These calculated values have been blurred a little, so none is exact

C (Fd-3m), Be on C's site next to N on C's site | approximate HSE06 | pair binding energy (neutral defects, energy cost of separating the pair) 5.78 eV
alpha-quartz SiO2 (P3221, trigonal), Mg_Si-Hf_Si associate | approximate HSE06 | double acceptor level (1−/2−) above E_v 3.52 eV
HfO2 (Pca21, orthorhombic), F_O-C_O associate | approximate HSE06 | pair binding energy (neutral defects, energy cost of separating the pair) 3.36 eV
4H-SiC (P63mc), B on C's site next to Ga on Si's site | approximate HSE06 | pair binding energy (B_C^0 + Ga_Si^0 ⇌ (B_C-Ga_Si)^0, energy cost of separating the pair) 1.23 eV
fluorite CaF2, H_i-Vac_Ca associate | approximate HSE06 | pair binding energy (E_F at midgap, energy cost of separating the pair) 2.09 eV
alpha-Al2O3, Ge_Al-C_O associate | approximate HSE06 (remark: C_O–Ge_Al(+3) has rearranged away from the named sites) | pair binding energy (C_O^2+ + Ge_Al^1+ ⇌ (C_O-Ge_Al)^3+, energy cost of separating the pair) 0.11 eV
zinc-blende InP, migration of the Hf_In–Vac_In pair, doubly negative | approximate r²SCAN | migration barrier for 3D percolation 1.96 eV
wurtzite GaN, Cd_Ga-Be_Ga associate | approximate HSE06 | double acceptor level (1−/2−) above E_v 1.68 eV
diamond cubic Si (Fd-3m), Au on Si's site next to interstitial Na | approximate HSE06 | pair binding energy (Au_Si^0 + Na_i^1+ ⇌ (Au_Si-Na_i)^1+, energy cost of separating the pair) 0.43 eV
diamond-cubic Ge, S_Ge-P_Ge associate | approximate HSE06 | pair binding energy (P_Ge^1+ + S_Ge^0 ⇌ (P_Ge-S_Ge)^1+, energy cost of separating the pair) 0.78 eV
β-Ga2O3 (C2/m), Ca on Ga's site next to Mg on Ga's site | approximate HSE06 (remark: the host may rearrange around Ca_Ga–Mg_Ga(+1)) | donor level (1+/0) above E_v 0.72 eV
wurtzite AlN (P63mc), S on N's site next to Zr on Al's site | approximate HSE06 | acceptor level (0/1−) above E_v 5.18 eV